Machine-learning estimates, not calculations

{"formula": "germanium", "case": "pair made of substitutional Te and interstitial Fe (Te_Ge–Fe_i)", "xc": "ML-estimated HSE06", "Eb (Te_Ge^2+ + Fe_i^0 → (Te_Ge-Fe_i)^2+, energy cost of separating the pair) [eV]": 0.06}
{"formula": "carbon", "sg": "Fd-3m, no. 227", "case": "pair made of substitutional As and interstitial Li (As_C–Li_i)", "xc": "ML-predicted HSE06", "remark": "shallow levels aren't counted", "(1+/0) level relative to the valence band maximum [eV]": 2.81}
{"formula": "rutile germanium dioxide", "case": "vacancy-assisted diffusion of substitutional In on Ge sites, -5 charge state", "xc": "estimated HSE06", "migration barrier [eV]": 2.51}
{"formula": "rhombohedral perovskite lanthanum aluminate", "case": "pair made of W incorporated on the Al sublattice and interstitial Cl (W_Al–Cl_i)", "xc": "ML-HSE06", "Eb (n-type limit, EF = Ec, energy cost of separating the pair) [eV]": 0.54}
{"formula": "bixbyite indium oxide", "case": "pair made of Cu incorporated on the In sublattice and Y incorporated on the In sublattice (Cu_In–Y_In)", "xc": "surrogate HSE06", "Eb (EF = Ev + Eg/2, energy cost of separating the pair) [eV]": 0.16}
{"formula": "disilicon dinitride oxide", "sg": "Cmc21, no. 36", "case": "pair made of antisite N on the O sublattice and Sn incorporated on the Si sublattice (N_O–Sn_Si)", "xc": "ML-HSE06", "remark": "shallow levels aren't counted", "(0/1-) level relative to the valence band maximum [eV]": 2.1}
{"formula": "β-silicon nitride", "case": "pair made of Br incorporated on the N sublattice and antisite Si on the N sublattice (Br_N–Si_N)", "xc": "ML-predicted HSE06", "remark": "shallow levels aren't counted", "(1+/1-) level relative to the valence band maximum [eV]": 3.83}
{"formula": "3C-silicon carbide", "case": "vacancy-assisted diffusion of substitutional Cu on C sites, +1 charge state", "xc": "ML-predicted r2SCAN", "migration barrier [eV]": 4.87}
{"formula": "rutile tin dioxide", "case": "H interstitial migration, -1 charge state", "xc": "ML-HSE06", "migration barrier [eV]": 0.76}
{"formula": "2H-molybdenum disulfide", "case": "pair made of Re incorporated on the Mo sublattice and Y incorporated on the Mo sublattice (Re_Mo–Y_Mo)", "xc": "ML-estimated HSE06", "Eb (Re_Mo^1+ + Y_Mo^1- → (Re_Mo-Y_Mo)^0, energy cost of separating the pair) [eV]": 0.53}
{"formula": "anatase titanium dioxide", "case": "As interstitial migration, +1 charge state", "xc": "ML-predicted HSE06", "migration barrier [eV]": 1.02}
{"formula": "monoclinic zirconia", "sg": "P21/c, no. 14", "case": "pair made of Nb incorporated on the Zr sublattice and S incorporated on the O sublattice (Nb_Zr–S_O)", "xc": "ML-HSE06", "remark": "shallow levels aren't counted", "(7+/5+) level relative to the valence band maximum [eV]": 0.82}
{"formula": "hexagonal lanthanum oxide", "case": "pair made of Ca incorporated on the La sublattice and Cl incorporated on the O sublattice (Ca_La–Cl_O)", "xc": "ML-HSE06", "Eb (Ca_La^1- + Cl_O^3+ → (Ca_La-Cl_O)^2+, energy cost of separating the pair) [eV]": 1.06}
{"formula": "cubic Sc2O3", "sg": "Ia-3", "case": "Cl on O's site next to Na on Sc's site", "xc": "ML-estimated HSE06", "remark": "shallow levels aren't counted", "(3+/1+) level relative to the valence band maximum [eV]": 0.52}
{"formula": "diamond cubic Si", "sg": "Fd-3m", "case": "interstitial F next to interstitial Fe", "xc": "ML-HSE06", "Eb (F_i^1+ + Fe_i^0 → (F_i-Fe_i)^1+, energy cost of separating the pair) [eV]": 0.45}
{"formula": "Ti", "sg": "P63/mmc", "case": "Mn migration by the vacancy mechanism, hcp, on Ti's site, paired with a vacancy of Ti", "xc": "estimated r2SCAN", "migration barrier [eV]": 0.71}